{"compound": "Bi3TeBr7", "space_group": "P42/n", "method": "ML-r2SCAN+rVV10", "effective hole mass [m_0]": 2.81}